A fitted model's guesses for possibly hypothetical materials

ML-r²SCAN+rVV10 with HSE06 band edges run on F-43m AgI(100) on P21/c Sr2B2O5(100), fit 3 finished: valence band offset (film relative to the substrate) = 1.38 eV
ML-r²SCAN+rVV10 with HSE06 band edges run on rhombohedral BaTiO3(11-20)/tetragonal Sr4As2O(001) finished: valence band offset (film relative to the substrate) = -3.26 eV
ML-r²SCAN+rVV10 run on TiC(100) contact to ML ZrS3 finished: work of separation without relaxation = 0.43 J m-2
ML-r²SCAN+rVV10 run on CuAu(101) on C(110) (diamond structure) (remark: this method failed a lab check) finished: interfacial cleavage energy = 2.62 J m-2
ML-r²SCAN+rVV10 run on fluorite-type NiSi2(110) grown on tetragonal NiF2(100) (remark: this method failed a lab check) finished: work of separation (WoS) = 0.90 J m-2
ML-r2SCAN run on ordered K0.8Na1.2LiPaTe4 [P-1] finished: hole mass = 2.39 m0
ML-r2SCAN run on BaSrIn2Ga3Pd26 [P-6m2], (0001) surface finished: O adsorption energy (r2SCAN) = 0.65 eV
ML-r2SCAN run on Pt2GaSi [Pmmn] finished: plasma frequency ωp = 6.42 eV
ML-r²SCAN with HSE06 band edges run on Ti3Au on an AlGaN2(10-10) substrate (remark: this method failed a lab check) finished: n-type SBH = 1.44 eV
ML-r2SCAN run on AlFe5S8 [P3m1] finished: predicted bandgap = 0.00 eV
ML-r2SCAN run on AlTaCrC [P6_3mc], (10-10) facet finished: surface energy σ = 2.07 J m-2
ML-r2SCAN run on Zr8N5 [C2/m], neutral Va_N, in the nitrogen-rich limit finished: formation energy = 3.84 eV
ML-HSE06 run on amorphous germanium-silicon-antimony-sulfur (13 at.% Ge, 6 at.% Si, 23 at.% Sb and 58 at.% S) (remark: a learned potential made the glass) finished: predicted band gap (tail states excluded) = 2.48 eV
ML-r2SCAN run on Cu3Mg2Li [P6_3/mmc] finished: resistivity ρ at 300 K = 6.7 μΩ-cm
ML-r2SCAN run on LaCo5Zn7 [Imm2], (010) surface finished: surface energy σ = 1.37 J m-2
ML-HSE06 + SOC run on GaAs/ZnS0.3125Se0.6875 on Al0.9375Ga0.0625As(001) (remark: this method failed a lab check) finished: valence band offset (first layer relative to the second layer) = 1.00 eV